Within ML-HSE06 + spin-orbit coupling, the junction between In0.5Al0.125Ga0.375As0.125Sb0.875 and In0.875Al0.125As0.125Sb0.875 on a (001) In0.5Al0.125Ga0.375As0.125Sb0.875 substrate (remark: this method failed a lab check) is found to have a valence band offset (In0.5Al0.125Ga0.375As0.125Sb0.875 relative to In0.875Al0.125As0.125Sb0.875) of -0.1 eV. Within ML-r2SCAN, Zn2AlS2N (#36) is found to have an average electron effective mass of 0.25 m₀.